Estimated by a model fitted to DFT

ML-estimated DFT-HSE06 gives an O-site vacancy paired with an Y atom occupying a Zn lattice site (VO–YZn) in wurtzite ZnO (No. 186) (remark: shallow levels aren't counted) a transition level (3+/+) above Ev of 1.13 eV.

ML-predicted DFT-HSE06 gives a Mo atom occupying a Ga lattice site paired with an In atom occupying a Ga lattice site (MoGa–InGa) in monoclinic Ga2O3 (remark: shallow levels aren't counted) a donor level (+/0) below Ec of 1.04 eV.

surrogate DFT-HSE06 gives an In atom occupying a Ti lattice site paired with a C atom occupying an O lattice site (InTi–CO) in anatase TiO2 (No. 141) (remark: shallow levels aren't counted) a transition level (0/3−) above Ev of 3.4 eV.

estimated DFT-HSE06 predicts that K on Hf's site next to Sn on Hf's site in monoclinic HfO2 (P21/c) has an Eb for (K_Hf–Sn_Hf)^- formed from K_Hf^- + Sn_Hf^0 (energy cost of separating the pair) of 0.61 eV.

ML-predicted DFT-HSE06 predicts that Pd on a lattice site paired with Cl on a lattice site (PdSi–ClSi) in diamond cubic Si (No. 227) has an Eb for neutral defects (energy cost of separating the pair) of 2.06 eV.

surrogate DFT-HSE06 gives a S-site vacancy paired with a Ca atom occupying a W lattice site (VS–CaW) in 2H-WS2 (No. 194) an Eb for (Ca_W–V_S)^2- formed from Ca_W^2- + V_S^0 (energy cost of separating the pair) of 0.54 eV.

ML-estimated DFT-HSE06 predicts that a N interstitial paired with a C atom occupying a N lattice site (N_i–C_N) in wurtzite AlN (No. 186) has an Eb for (C_N–N_i)^0 formed from C_N^- + N_i^+ (energy cost of separating the pair) of 2.21 eV.

ML-DFT-HSE06 predicts that the Co interstitial paired with a F atom occupying an O lattice site (Co_i–F_O) in HfZrO4 (No. 7) (an ordered alloy) has an Eb for (F_O–Co_i)^0 formed from F_O^+ + Co_i^- (energy cost of separating the pair) of 0.45 eV.